Estimates for ideal, clean interfaces

| crystal | method | remark | W_sep [J m-2] |
|---|---|---|---|
| film of Er(10-10) [P63/mmc] on W(110) [Im-3m] | ML-r²SCAN+rVV10 | - | 3.6 |
| film of PrMg(100) [Pm-3m] on TiSb2(101) [I4/mcm] | ML-r²SCAN+rVV10 | - | 2.3 |
| film of NbN(100) [Fm-3m] on Rb2S(110) [Fm-3m] | ML-r²SCAN+rVV10 | this method failed a lab check: work of separation | 0.7 |
| Zr(0001) on Ti2N(110) (anti-rutile structure) | ML-r²SCAN+rVV10 | this method has passed no lab check, and failed one on pairs that react | 3.5 |
| Mg(0001)/SrMoO4(001) | ML-r²SCAN+rVV10 | this method failed a lab check: a work of adhesion's change between two substrates | 0.5 |
| Cd(0001)/Ru-terminated RuSi(111) | ML-r²SCAN+rVV10 | this method has passed no lab check, and failed one on pairs that react | 2.2 |
| film of Fe(111) [Im-3m] on HfMo2(111) [Fd-3m] | ML-r²SCAN+rVV10 | - | 4.5 |
| P4/mbm Nb3B2(100) on P63/mmc Zr(10-10) | ML-r²SCAN+rVV10 | - | 4.6 |
| film of Mo3Te4(10-11) [R-3] on LaPb3(100) [Pm-3m] | ML-r²SCAN+rVV10 | - | 1.3 |
| film of SiSe2(010) [Ibam] on Si(100) [Fd-3m] | ML-r²SCAN+rVV10 | - | 0.4 |
| P212121 BaSiO3(001) on R-3m Sr3P2O8(0001) | ML-r²SCAN+rVV10 | - | 1 |
| film of Nb4O5(201) [P42/nmc] on Bi2O2Te(112) [I4/mmm] | ML-r²SCAN+rVV10 | this method failed a lab check: work of separation | 1.1 |
| F-43m SiC(110) on Pnma LaCrO3(001) | ML-r²SCAN+rVV10 | - | 3.7 |
| film of Mo5Ge3(110) [I4/mcm] on Hf5Ge3(10-10) [P63/mcm] | ML-r²SCAN+rVV10 | - | 3.9 |
| film of Ba2HfS4(110) [I4/mmm] on BN(110) [F-43m] | ML-r²SCAN+rVV10 | - | 0.6 |
| film of YB2(11-20) [P6/mmm] on Ge(100) [Fd-3m] | ML-r²SCAN+rVV10 | this method failed a lab check: work of separation | 2.3 |
| film of Pd3S(001) [Cmcm] on Ti5Si3(10-11) [P63/mcm] | ML-r²SCAN+rVV10 | - | 4.3 |
| F-43m ThNiSn(110) on Fd-3m La2Zr2O7(110) | ML-r²SCAN+rVV10 | - | 1 |
| Ni(001)/graphite-structured C(0001) | ML-r²SCAN+rVV10 | this method failed its lab check | 0.6 |
| film of NdRhO3(100) [Pnma] on Sc2Se3(001) [Fddd] | ML-r²SCAN+rVV10 | - | 1.7 |
| film of Cu3VS4(100) [P-43m] on Ba3GeO(010) [Pnma] | ML-r²SCAN+rVV10 | - | 1.5 |
| film of Ta2GaC(0001) [P63/mmc] on W5Si3(101) [I4/mcm] | ML-r²SCAN+rVV10 | - | 5 |
| film of Ni3Sn4(100) [C2/m] on NbGa3(112) [I4/mmm] | ML-r²SCAN+rVV10 | - | 2.8 |
| film of Ti2AlC(0001) [P63/mmc] on ScPt(111) [Pm-3m] | ML-r²SCAN+rVV10 | - | 3.7 |